amorphous BSe (atomic ratio B:Se = 12:88) | ML-r2SCAN+rVV10 (remark: a learned potential made the glass) | material density: 4.0 g cm⁻³
amorphous La₁₆.₂Zr₁₅.₅Sc₅.₂O₆₃.₁ | ML-r2SCAN+rVV10 (remark: a learned potential made the glass) | material density: 5.7 g cm⁻³